{"compound": "lutetium oxide fluoride(0 1 0)", "space_group": "No. 57", "method": "ML-r²SCAN", "E_vac − E_VBM [eV]": 7.17}
{"compound": "GaAs0.5625Sb0.4375/AlSb on InP(001)", "method": "ML-HSE06 + SOC", "remark": "this method failed a lab check", "conduction band offset ΔEc (positive if lower in GaAs0.5625Sb0.4375) [eV]": 0.40}
{"compound": "MgS0.1875Te0.8125/Cd0.5Mg0.5Te heterostructure (substrate: CdTe(001))", "method": "ML-HSE06 + SOC", "remark": "this method failed a lab check", "valence band offset ΔEv (positive if lower in Cd0.5Mg0.5Te) [eV]": -0.28}
{"compound": "BeMnSiO4(OH)", "space_group": "No. 14", "system": "gold dopant on a beryllium site, in the growth limit that most favours this defect", "method": "ML-r2SCAN with HSE06 band edges", "remark": "further charges may be stable", "formation energy with the Fermi level at midgap [eV]": 3.06}